# Learned estimates of DFT results (not first-principles results)

Formula	Method	Remark	ΔE$_f$ [eV atom⁻¹]
non-crystalline Al$_{0.54}$Zr$_{0.24}$Sc$_{0.22}$O$_{0.648}$N$_{0.648}$	ML-r2SCAN+rVV10	a learned potential made the glass	-2.44
non-crystalline Ti$_{13}$As$_7$Se$_{80}$	ML-r2SCAN+rVV10	a learned potential made the glass	-0.25
non-crystalline 82HfO$_2$-12GeO$_2$-6CaO (mol%)	ML-r2SCAN+rVV10	a learned potential made the glass	-3.48
non-crystalline 69.3SiO$_2$-20.3K$_2$O-10.5P$_2$O$_5$ (mol%)	ML-r2SCAN+rVV10	a learned potential made the glass	-2.74
amorphous Fe55Co34Al11	ML-r2SCAN	a learned potential made the glass	0.00
non-crystalline In$_{11}$P$_{45}$As$_{44}$	ML-r2SCAN+rVV10	a learned potential made the glass	-0.05
non-crystalline Ta$_{14}$Se$_{56}$La$_{30}$	ML-r2SCAN+rVV10	a learned potential made the glass	-1.60
non-crystalline 45.8HfO$_2$-11.7Sc$_2$O$_3$-22.3TiO$_2$-20.1SiO$_2$ (mol%)	ML-r2SCAN+rVV10	a learned potential made the glass	-3.52
a-Co$_{88}$Zr$_9$B$_3$	ML-r2SCAN	a learned potential made the glass	0.04
amorphous Hf40B34Zr26 oxynitride with 8% N	ML-r2SCAN+rVV10	a learned potential made the glass	-3.18
non-crystalline 53Sc$_2$O$_3$-24Y$_2$O$_3$-23Bi$_2$O$_3$ (mol%)	ML-r2SCAN+rVV10	a learned potential made the glass	-3.22
non-crystalline Ge$_{48}$Sb$_{37}$Se$_{15}$	ML-r2SCAN+rVV10	a learned potential made the glass	0.09
amorphous C34Si40B26 at 2.234 g/cm³	ML-r2SCAN+rVV10	a learned potential made the glass	0.35
amorphous Sn76In19Si5 oxide	ML-r2SCAN+rVV10	a learned potential made the glass	-1.80
non-crystalline 48ZnO-33WO$_3$-19GeO$_2$ (mol%)	ML-r2SCAN+rVV10	a learned potential made the glass	-1.93
amorphous Nb86Co9B5	ML-r2SCAN	a learned potential made the glass	0.12
a-Co$_{50}$Nb$_{17}$Ta$_{24}$Ti$_9$	ML-r2SCAN	a learned potential made the glass	0.01
amorphous Si77Zr23 oxynitride with 7% N	ML-r2SCAN+rVV10	a learned potential made the glass	-2.94
non-crystalline As$_{15}$Se$_{37}$Sn$_{48}$	ML-r2SCAN+rVV10	a learned potential made the glass	-0.17
amorphous Zn41Sb38Zr21 oxide	ML-r2SCAN+rVV10	a learned potential made the glass	-2.07
non-crystalline Zr$_{52}$Si$_{32}$N$_{16}$ (2.716 g/cc)	ML-r2SCAN+rVV10	a learned potential made the glass	-0.76
non-crystalline 59Al$_2$O$_3$-23P$_2$O$_5$-18Li$_2$O (mol%)	ML-r2SCAN+rVV10	a learned potential made the glass	-2.94
non-crystalline 57HfO$_2$-35.5ZrO$_2$-7.5Lu$_2$O$_3$ (mol%)	ML-r2SCAN+rVV10	a learned potential made the glass	-3.73
non-crystalline Sb$_6$Se$_{74}$Te$_{20}$	ML-r2SCAN+rVV10	a learned potential made the glass	0.08
amorphous Si69Hf31 oxynitride with 53% N	ML-r2SCAN+rVV10	a learned potential made the glass	-2.10
amorphous Te62Ta29Ti9 oxide	ML-r2SCAN+rVV10	a learned potential made the glass	-1.89
amorphous Co77B10Si8Al5	ML-r2SCAN	a learned potential made the glass	-0.02
amorphous Fe31Co19B27Ta23	ML-r2SCAN	a learned potential made the glass	-0.08
non-crystalline 48ZnO-27SnO$_2$-25SiO$_2$ (mol%)	ML-r2SCAN+rVV10	a learned potential made the glass	-2.03
amorphous W60Si27Ta13 oxide	ML-r2SCAN+rVV10	a learned potential made the glass	-2.47
non-crystalline 79.5TiO$_2$-15.1Al$_2$O$_3$-5.4Nb$_2$O$_5$ (mol%)	ML-r2SCAN+rVV10	a learned potential made the glass	-3.23
amorphous Ge18Se63Te19	ML-r2SCAN+rVV10	a learned potential made the glass	-0.07